Properties predicted by machine learning for known or invented materials.

Compound	Theory	Interface energy per unit area [J/m^2]
CdSe (0001)–Pt3Zn interface	ML-DFT-r2SCAN	0.9